Rough figures, taken from calculations and perturbed at random

[approximate HSE06] 4H-SiC, O substituting for C neighboring Ti substituting for Si: complex binding energy for neutral pair from neutral constituents (isolated defects minus complex) = 1.97 eV
[approximate HSE06] rutile TiO2 [P42/mnm], Ga on Ti's site next to Mg on Ti's site (remark: sensitive to the host's soft mode): complex binding energy for EF at midgap (isolated defects minus complex) = 0.26 eV
[approximate HSE06] ZnGaInO4 [P2/m], Al substituting for Ga neighboring F in an interstitial position, atomically ordered alloy (remark: Al_Ga–F_i can rearrange into a lower defect; F_i can rearrange into a lower defect): complex binding energy for Al_Ga⁰ + F_i⁰ -> (Al_Ga–F_i)⁰ (isolated defects minus complex) = 0.16 eV
[approximate HSE06] sapphire (Al2O3), C substituting for O neighboring Zn substituting for Al (remark: C_O–Zn_Al(+3) has rearranged away from the named sites): ε(3+/2+) − Ev = 2.19 eV
[approximate HSE06] Si, vacancy neighboring Li in an interstitial position (remark: the atom fills the vacancy): ε(-/2-) − Ev = 0.48 eV
[approximate HSE06] zircon-type ZrSiO4, Zr vacancy neighboring H in an interstitial position (remark: the host may rearrange around v_Zr–H_i(+2); a lower state of v_Zr–H_i(+2) may be missing; the host may rearrange around v_Zr(+1); a lower state of v_Zr(+1) may be missing): complex binding energy for V_Zr⁺ + H_i⁺ -> (V_Zr–H_i)²⁺ (isolated defects minus complex) = 0.76 eV
[approximate HSE06] ZrHfO4 [Pc], C substituting for O neighboring Si substituting for Hf, atomically ordered alloy (remark: the host may rearrange around C_O–Si_Hf(+6); C_O–Si_Hf(+6) may not be converged): ε(6+/4+) − Ev = 2.72 eV
[approximate HSE06] zircon-type HfSiO4, P substituting for Si neighboring a Si vacancy (remark: P_Si–v_Si can rearrange into a lower defect; v_Si(0) can rearrange into a lower defect; v_Si can rearrange into a lower defect): complex binding energy for neutral pair from neutral constituents (isolated defects minus complex) = 4.75 eV
[approximate HSE06] AlAs, Si substituting for Al neighboring an As vacancy (remark: Si_Al–v_As can rearrange into a lower defect): complex binding energy for Si_Al⁺ + V_As⁻ -> (Si_Al–V_As)⁰ (isolated defects minus complex) = 1.01 eV
[approximate HSE06] AlN, Ca substituting for Al neighboring Li substituting for Al (remark: the host may rearrange around Ca_Al–Li_Al(+1)): ε(+/0) − Ev = 0.83 eV
[approximate HSE06] monoclinic ZrO2 [P21/c], La substituting for Zr neighboring H in an interstitial position: complex binding energy for EF at the CBM (isolated defects minus complex) = 0.38 eV
[approximate HSE06] GeO2 [P42/mnm], Ag migration by the interstitial mechanism, rutile, charge +1: migration barrier Em in the [0 0 1] direction = 0.29 eV